ML-DFT-r2SCAN gives Ti2Pd17 [No. 166] a rms Fermi velocity of 2.8 ×10⁵ m/s.
ML-DFT-r2SCAN gives NiAg2Ga8 [No. 12] a rms Fermi velocity of 9 ×10⁵ m/s.
ML-DFT-r2SCAN gives La4HfNi2 [No. 9] a rms Fermi velocity of 1.7 ×10⁵ m/s.
ML-DFT-r2SCAN predicts that Nb14IrPd [No. 65] has a rms Fermi velocity of 4.5 ×10⁵ m/s.